Surrogate-model predictions for known or invented materials.

ML-DFT (r2SCAN) run on KPt4Se2Cl4 (P-42m) finished: predicted band gap = 0.00 eV
ML-DFT (r2SCAN) run on Nb (Im-3m), dilute Au solute finished: ΔH_sol (elemental solute reference) = -0.66 eV
ML-HSE06+SOC run on CdS0.625Se0.375/CdS interface on a (001) CdS0.75Te0.25 substrate (remark: this method failed a lab check) finished: conduction band offset of CdS with respect to CdS0.625Se0.375 = 0.05 eV
ML-r²SCAN+rVV10 run on amorphous zinc silicon indium gallium oxide (Si/(Zn+Si+In+Ga) = 0.32, In/(Zn+Si+In+Ga) = 0.19, Ga/(Zn+Si+In+Ga) = 0.1) (remark: a learned potential made the glass) finished: density ρ = 4.63 g/cm3
ML-DFT (r2SCAN) run on crystalline VAlC2/ZrO2 (remark: a learned potential made the glass; this method failed a lab check) finished: effective work function = 3.72 eV
ML-r²SCAN+rVV10 run on Ir(001)–Al-terminated Ti2AlC(0001) interface (remark: this method failed a lab check) finished: reversible work per unit area to separate the interface into two free surfaces = 5.48 J/m^2
ML-DFT-PBEsol run on tetragonal ZnAu2Li2 (I4/mmm) finished: formation enthalpy = -0.42 eV atom⁻¹
ML-r²SCAN+rVV10 run on orthorhombic Cd4SeS3 (Pmn21) finished: average LTC at 300 K excluding isotope scattering, from r2SCAN Boltzmann transport calculations = 6.6 W/m-K
ML-DFT (r2SCAN) run on triclinic Hf7O11N2(0 0 1) slab (P1) finished: surface energy σ = 1.41 J/m^2
ML-r²SCAN+rVV10 run on Ag14BiTe6S3 (P1) finished: modulus of rigidity = 10.6 GPa
ML-DFT (r2SCAN) run on ZrZn2/Ga2AsP(001) Schottky contact finished: specific interface energy γi = 0.06 J/m^2
ML-r²SCAN+rVV10 run on hexagonal Mg3LaSb3(10-10) slab (P63/mmc) finished: surface energy σ = 0.64 J/m^2
ML-r²SCAN with HSE06's shift run on amorphous Bi48Ba42La10 oxide (remark: a learned potential made the glass; this method failed a lab check) finished: predicted Tauc bandgap Eg = 3.18 eV
ML-DFT (r2SCAN) run on amorphous Ti76Al24 oxide (remark: a learned potential made the glass) finished: static dielectric constant = 24.3
ML-r²SCAN+rVV10 with HSE06 band edges run on CaSnF6(01-12) on rhombohedral Al2O3(01-12) finished: valence band offset of CaSnF6 with respect to Al2O3 = -2.62 eV
ML-hybrid DFT (HSE06) run on rhombohedral ScLa3O6 (R-3), Mn incorporated on the Sc sublattice (remark: further charges may be stable) finished: (+/0) defect level above the top of the valence band = 2.22 eV